| Formula | Symmetry | Theory | Result |
|---|---|---|---|
| KYZnSe3 | Cmcm | ML-r2SCAN meta-GGA | electronic permittivity by r2SCAN 5.11 |
| ZnZrF6 | Fm-3m | ML-HSE06 hybrid DFT | electronic permittivity 2.02 |
| K4 O13 Sc4 Ti1 Y2 | No. 3 | ML-r2SCAN meta-GGA | electronic permittivity 3.80 |
| Ge1 Mg5 S13 Sr6 | No. 2 | ML-HSE06 hybrid DFT | electronic permittivity 4.58 |
| Ba1 Cu2 O3 Se1 Si1 | No. 1 | ML-HSE06 hybrid DFT | electronic permittivity 4.09 |
| Ag2 Mg1 Se4 Sn1 | No. 60 | ML-r2SCAN and r2SCAN+rVV10 | electronic permittivity 7.35 |
| Co1 O6 Pd1 Y2 | No. 65 | ML-r2SCAN+U and HSE06 | electronic permittivity 5.79 |
| Hg2 Rh2 S8 Sc2 Se2 W1 | No. 82 | ML-HSE06 hybrid DFT | electronic permittivity 8.7 |
| Fe1 In1 O3 | No. 189 | ML-r2SCAN meta-GGA | electronic permittivity 5.46 |
| CuMnF6 | R-3 | ML-r2SCAN+U and HSE06 | electronic permittivity 3.03 |
| SnC2O4 | C2/c | ML-HSE06 hybrid DFT | electronic permittivity 3.18 |
| Ag2 Se1 Si1 Te3 Zn1 | No. 9 | ML-r2SCAN meta-GGA | electronic permittivity by r2SCAN 8.9 |